Predictions of a model fitted to DFT for real and hypothetical materials.

[an ML model of a dielectric-dependent hybrid + SOC] interface of β-Al0.75In0.25GaO3 with β-Al1.25Ga0.75O3, pseudomorphic on β-Al0.25Ga1.75O3(−201) (remark: this method failed a lab check): valence band step from the second layer to the first layer = 0.36 eV
[an ML model of a dielectric-dependent hybrid + SOC] interface of KTa0.75Nb0.25O3 with SrGeO3, pseudomorphic on BaTiO3(001) (remark: this method failed a lab check): valence band step from the second layer to the first layer = -0.36 eV
[an ML model of a dielectric-dependent hybrid + SOC] interface of β-Al1.5Ga0.5O3 with β-Al0.75Ga1.25O3, pseudomorphic on β-Al0.5Ga1.5O3(010) (remark: this method failed a lab check): valence band step from the second layer to the first layer = -0.16 eV
[an ML model of a dielectric-dependent hybrid + SOC] interface of LaAl0.25In0.75O3 with K0.5Ag0.5NbO3, pseudomorphic on SrHfO3(001) (remark: this method failed a lab check): valence band step from the second layer to the first layer = -0.32 eV
[an ML model of a dielectric-dependent hybrid + SOC] interface of LaAl0.5Sc0.5O3 with YGaO3, pseudomorphic on La0.5Bi0.5GaO3(001) (remark: this method failed a lab check): valence band step from the second layer to the first layer = 0.10 eV
[an ML model of a dielectric-dependent hybrid + SOC] interface of PbTiO3 with Ca0.5Pb0.5Hf0.25Ge0.75O3, pseudomorphic on SrTiO3(001) (remark: this method failed a lab check): valence band step from the second layer to the first layer = 0.13 eV
[an ML model of a dielectric-dependent hybrid + SOC] interface of BaZr0.75Ti0.25O3 with YInO3, pseudomorphic on LaGa0.5Sc0.5O3(001) (remark: this method failed a lab check): valence band step from the second layer to the first layer = -0.32 eV
[an ML model of a dielectric-dependent hybrid + SOC] interface of SrZr0.25Sn0.75O3 with NaTa0.25Sb0.75O3, pseudomorphic on PbHfO3(001) (remark: this method failed a lab check): valence band step from the second layer to the first layer = -0.23 eV
[an ML model of a dielectric-dependent hybrid + SOC] interface of AgTaO3 with PbSnO3, pseudomorphic on K0.5Ag0.5Ta0.75Sb0.25O3(001) (remark: this method failed a lab check): valence band step from the second layer to the first layer = 0.05 eV
[an ML model of a dielectric-dependent hybrid + SOC] interface of β-Al1.25Sc0.5Ga0.25O3 with β-Ga2O3, pseudomorphic on β-Ga2O3(001) (remark: this method failed a lab check): valence band step from the second layer to the first layer = -0.21 eV
[an ML model of a dielectric-dependent hybrid + SOC] interface of β-AlIn0.5Ga0.5O3 with β-Al0.5In0.5GaO3, pseudomorphic on β-In0.25Ga1.75O3(010) (remark: this method failed a lab check): valence band step from the second layer to the first layer = -0.25 eV
[an ML model of a dielectric-dependent hybrid + SOC] interface of SrTi0.25Ge0.75O3 with NaNbO3, pseudomorphic on SrTiO3(001) (remark: this method failed a lab check): valence band step from the second layer to the first layer = 0.25 eV
[an ML model of a dielectric-dependent hybrid + SOC] interface of β-Al0.5In0.25Ga1.25O3 with β-Al1.5Ga0.5O3, pseudomorphic on β-AlIn0.25Ga0.75O3(−201) (remark: this method failed a lab check): valence band step from the second layer to the first layer = 0.55 eV
[an ML model of a dielectric-dependent hybrid + SOC] interface of KNbO3 with PbHfO3, pseudomorphic on LSAT(001) (remark: this method failed a lab check): valence band step from the second layer to the first layer = -0.96 eV
[an ML model of a dielectric-dependent hybrid + SOC] interface of Y0.5Bi0.5ScO3 with KTaO3, pseudomorphic on K0.5Ag0.5NbO3(001) (remark: this method failed a lab check): valence band step from the second layer to the first layer = 0.99 eV
[an ML model of a dielectric-dependent hybrid + SOC] interface of La0.5Bi0.5Ga0.75Sc0.25O3 with CaSnO3, pseudomorphic on CaSnO3(001) (remark: this method failed a lab check): valence band step from the second layer to the first layer = 1.48 eV
[an ML model of a dielectric-dependent hybrid + SOC] interface of Ba0.5Pb0.5Zr0.5Ge0.5O3 with KTaO3, pseudomorphic on NaNb0.75Sb0.25O3(001) (remark: this method failed a lab check): valence band step from the second layer to the first layer = 0.94 eV
[an ML model of a dielectric-dependent hybrid + SOC] interface of SrZrO3 with BaSn0.75Ge0.25O3, pseudomorphic on NdScO3(001) (remark: this method failed a lab check): valence band step from the second layer to the first layer = -0.10 eV
[an ML model of a dielectric-dependent hybrid + SOC] interface of KNbO3 with YInO3, pseudomorphic on PbTiO3(001) (remark: this method failed a lab check): valence band step from the second layer to the first layer = -0.10 eV
[an ML model of a dielectric-dependent hybrid + SOC] interface of YLuO3 with Y0.5Bi0.5Al0.25Sc0.75O3, pseudomorphic on PbSn0.5Ti0.5O3(001) (remark: this method failed a lab check): valence band step from the second layer to the first layer = -0.42 eV
[an ML model of a dielectric-dependent hybrid + SOC] interface of BaZr0.5Sn0.5O3 with Ba0.5Sr0.5TiO3, pseudomorphic on Ba0.5Pb0.5Zr0.25Sn0.75O3(001) (remark: this method failed a lab check): valence band step from the second layer to the first layer = -0.87 eV
[an ML model of a dielectric-dependent hybrid + SOC] interface of NaTaO3 with LaScO3, pseudomorphic on LaAlO3(001) (remark: this method failed a lab check): valence band step from the second layer to the first layer = -0.55 eV
[an ML model of a dielectric-dependent hybrid + SOC] interface of BiLuO3 with LaYO3, pseudomorphic on Sr0.5Pb0.5SnO3(001) (remark: this method failed a lab check): valence band step from the second layer to the first layer = 0.89 eV
[an ML model of a dielectric-dependent hybrid + SOC] β-Ga2O3/β-Al1.5Ga0.5O3 on β-Ga2O3(001) (remark: this method failed a lab check): valence band step from the second layer to the first layer = 0.28 eV
[an ML model of a dielectric-dependent hybrid + SOC] interface of β-Al0.5Ga1.5O3 with β-InGaO3, pseudomorphic on β-Ga2O3(001) (remark: this method failed a lab check): valence band step from the second layer to the first layer = -0.31 eV
[an ML model of a dielectric-dependent hybrid + SOC] interface of β-Al0.5In0.5GaO3 with β-AlIn0.25Ga0.75O3, pseudomorphic on β-Al0.5In0.25Ga1.25O3(010) (remark: this method failed a lab check): valence band step from the second layer to the first layer = 0.29 eV
[an ML model of a dielectric-dependent hybrid + SOC] interface of K0.5Na0.5TaO3 with SrSnO3, pseudomorphic on Ba0.5Sr0.5Zr0.25Ti0.75O3(001) (remark: this method failed a lab check): valence band step from the second layer to the first layer = 0.51 eV
[an ML model of a dielectric-dependent hybrid + SOC] interface of PbSn0.5Ti0.5O3 with SrSnO3, pseudomorphic on KNb0.5Sb0.5O3(001) (remark: this method failed a lab check): valence band step from the second layer to the first layer = 1.49 eV
[an ML model of a dielectric-dependent hybrid + SOC] interface of PbTiO3 with Ba0.5Sr0.5TiO3, pseudomorphic on KNbO3(001) (remark: this method failed a lab check): valence band step from the second layer to the first layer = 0.83 eV
[an ML model of a dielectric-dependent hybrid + SOC] Ba0.5Sr0.5Zr0.5Sn0.5O3/Ba0.5Pb0.5Zr0.5Hf0.5O3 on Ba0.5Pb0.5Zr0.5Sn0.5O3(001) (remark: this method failed a lab check): valence band step from the second layer to the first layer = -0.94 eV
[an ML model of a dielectric-dependent hybrid + SOC] interface of SrSnO3 with AgTaO3, pseudomorphic on LaGaO3(001) (remark: this method failed a lab check): valence band step from the second layer to the first layer = -1.30 eV
[an ML model of a dielectric-dependent hybrid + SOC] BaTiO3/LaLuO3 on PbSn0.5Ti0.5O3(001) (remark: this method failed a lab check): valence band step from the second layer to the first layer = -0.20 eV